{"formula": "BaCuF6Sr", "sg": "No. 1", "xc": "ML-r2SCAN and HSE06", "static permittivity": 9.7}
{"formula": "C12H21BrO3", "sg": "No. 161", "xc": "ML-r2SCAN+U, with HSE06's ε∞", "static permittivity": 3.62}
{"formula": "PbGa2Cl8", "sg": "P2/c", "xc": "ML-r2SCAN+rVV10 and HSE06", "static permittivity": 8.5}
{"formula": "BaAg2GeSe3S", "sg": "P1", "xc": "ML-r2SCAN and r2SCAN+rVV10", "static permittivity": 12.2}
{"formula": "CuGeNaS2Te", "sg": "No. 143", "xc": "ML-r2SCAN and HSE06", "static permittivity": 9.4}
{"formula": "Cs2Cr4Fe2Tc4S11O4", "sg": "Pc", "xc": "ML-r2SCAN+U and PBEsol+U", "static permittivity": 14.8}
{"formula": "Ag5F20PdSr2Zr2", "sg": "No. 146", "xc": "ML-r2SCAN meta-GGA", "static permittivity": 10.3}
{"formula": "CoCuO14Rb8Si4", "sg": "No. 82", "xc": "ML-r2SCAN+U and HSE06", "static permittivity": 8.1}
{"formula": "PoSn7O16", "sg": "Immm", "xc": "ML-r2SCANh", "static permittivity": 16.5}
{"formula": "Bi2GeS5", "sg": "No. 2", "xc": "ML-r2SCAN meta-GGA", "static permittivity": 36.4}
{"formula": "C19H14NP", "sg": "No. 2", "xc": "ML-r2SCAN meta-GGA", "static permittivity": 3.82}
{"formula": "LaN4O2Si2Ta", "sg": "No. 62", "xc": "ML-r2SCAN meta-GGA", "static permittivity": 26.1}
{"formula": "Co2GaO7Sr2Y", "sg": "No. 46", "xc": "ML-r2SCAN+U and HSE06", "static permittivity": 14.7}
{"formula": "I2LaO2U", "sg": "No. 99", "xc": "ML-r2SCAN meta-GGA", "static permittivity": 14.3}
{"formula": "LaFeGeO5", "sg": "P-1", "xc": "ML-r2SCAN+U and HSE06", "static permittivity": 16.6}
{"formula": "Dy10TaAl7ZnO29", "sg": "Cc", "xc": "ML-r2SCAN meta-GGA", "static permittivity": 21.6}
{"formula": "Cd2Cu2K2SSe3", "sg": "No. 38", "xc": "ML-r2SCAN and r2SCAN+rVV10", "static permittivity": 9.8}
{"formula": "AcBBa4Bi6S16", "sg": "No. 1", "xc": "ML-r2SCAN and HSE06", "static permittivity": 34.0}
{"formula": "Cs3In2K3O6", "sg": "No. 12", "xc": "ML-r2SCAN meta-GGA", "static permittivity": 11.2}
{"formula": "stannite BeCu2S4Sn", "xc": "ML-r2SCANh", "static permittivity": 10.0}
{"formula": "Ba3Li6Pt2S12Si", "sg": "No. 121", "xc": "ML-r2SCAN+rVV10", "static permittivity": 10.8}
{"formula": "AgAuSiTe4Zn", "sg": "No. 82", "xc": "ML-r2SCAN+rVV10", "static permittivity": 14.8}
{"formula": "AlCrFe3O7", "sg": "No. 1", "xc": "ML-r2SCAN+U and HSE06", "static permittivity": 13.7}
{"formula": "BaCa3ClF3H4", "sg": "No. 9", "xc": "ML-r2SCAN and r2SCAN+rVV10", "static permittivity": 9.5}
{"formula": "Mg3S2Se", "sg": "No. 9", "xc": "ML-r2SCAN meta-GGA", "static permittivity": 6.43}
{"formula": "SrZn3O4", "sg": "P3121", "xc": "ML-PBEsol+U", "static permittivity": 12.9}
{"formula": "Bi8CoNi3O24Sn4", "sg": "No. 120", "xc": "ML-r2SCAN+U and HSE06", "static permittivity": 46.4}
{"formula": "C10H11ClN2O2S", "sg": "P-1", "xc": "ML-r2SCANh", "static permittivity": 3.97}
{"formula": "Ag2SiTe3", "sg": "Cmc21", "xc": "ML-r2SCAN and r2SCAN+rVV10", "static permittivity": 12.2}
{"formula": "CGdLiO3", "sg": "No. 173", "xc": "ML-HSE06 hybrid DFT", "static permittivity": 11.6}
{"formula": "Cu2MgS4Si", "sg": "No. 31", "xc": "ML-HSEsol", "static permittivity": 7.5}
{"formula": "CaFe2O4", "sg": "Fd-3m", "xc": "ML-r2SCAN+U and HSE06", "static permittivity": 17.1}